ML-r2SCAN+U shifted to the HSE06 gap predicts that Fe6In7AlO21 [P63/m, hexagonal] has a long-wavelength birefringence of 0.03.